Pd6Ge3Bi (Pmc21) / ML-r²SCAN / net moment 0.000 μB per atom